| Crystal | Symmetry | Method | Abbe's number |
|---|---|---|---|
| Cs3AgOBr5 | P1 | ML-r2SCAN+U shifted to the HSE06 gap | 7.2 |
| CsMgAs2PbF15 | Imma | ML-r2SCAN shifted to the HSE06 gap | 65 |
| K4TlRh3O8 | R-3m | ML-r2SCAN shifted to the HSE06 gap | 10.5 |
| Ba2PbF8 | Cm | ML-r2SCAN shifted to the HSE06 gap | 40.2 |
| Cd2GeO4 | R-3 | ML-r2SCAN shifted to the HSE06 gap | 19.3 |
| Be3Fe9H12SO6F13 | C2/c | ML-r2SCAN+rVV10 shifted to the HSE06 gap | 33.5 |
| RhNb3O9 | Cc | ML-r2SCAN shifted to the HSE06 gap | 13.0 |
| CsNaSiTeSeS | C2/m | ML-r2SCAN+rVV10 shifted to the HSE06 gap | 14.8 |
| LaSiF7 | P21/m | ML-r2SCAN shifted to the HSE06 gap | 123 |
| PdRu(NH3)4O4 | I41/amd | ML-r2SCAN+rVV10 shifted to the HSE06 gap | 22.6 |
| Na2EuIO6 | Fm-3m | ML-r2SCAN shifted to the HSE06 gap | 15.8 |
| pyrochlore Y2Mn2O7 | - | ML-r2SCAN+U shifted to the HSE06 gap | 10.1 |